{"compound": "NbSi2 (0001) deposited on BaMgF4 (010)", "method": "ML-r2SCAN+rVV10", "smallest cross-interface atomic separation [Å]": 2.16}
{"compound": "orthorhombic CuNi6Ga5", "space_group": "Immm", "method": "ML-r2SCAN meta-GGA", "product of electrical resistivity ρ and carrier mean free path λ [×10⁻¹⁶ Ω m²]": 8.4}
{"compound": "orthorhombic MgRh3S2", "space_group": "Cmmm", "method": "ML-r2SCAN meta-GGA", "interband ε_2 at 1 eV": 27.2}
{"compound": "Sr2ReC2", "space_group": "Pnma", "method": "ML-r2SCAN meta-GGA", "ε′(633 nm)": 4.8}
{"compound": "amorphous C93H7 at 2.555 g/cm³", "method": "ML-r2SCAN+rVV10", "remark": "a learned potential made the glass; the potential biases the coordination", "average coordination number": 3.3}
{"compound": "tetragonal Y2Be13SnPd14", "space_group": "P4/mmm", "method": "ML-r2SCAN meta-GGA", "stiffness coefficient c11 [GPa]": 234}
{"compound": "cubic Nb2ZrAl", "space_group": "Fm-3m", "method": "ML-r2SCAN meta-GGA", "lowest-energy plasmon [eV]": 17.7}
{"compound": "hexagonal Ba2PdCuBi2", "space_group": "P-6m2", "method": "ML-r2SCAN meta-GGA", "stiffness coefficient c11 [GPa]": 92}
{"compound": "Ca2MgZr2O7", "space_group": "P-421m", "method": "ML-r2SCAN meta-GGA", "zero-point vibrational energy (ZPVE) [meV per atom]": 62.4}
{"compound": "hexagonal Ba4RuIr3", "space_group": "P6_222", "method": "ML-r2SCAN meta-GGA", "daylight transmission at 10 nm thickness [%]": 29.8}
{"compound": "monoclinic Bi2LaRhO6", "space_group": "P2_1/c", "method": "ML-r2SCAN shifted to the HSE06 gap", "refractive index n (λ = 589 nm)": 2.60}
{"compound": "orthorhombic Al3In6Fe2Te16", "space_group": "Imma", "method": "ML-r2SCAN meta-GGA", "largest phonon frequency in the Brillouin zone [1/cm]": 317}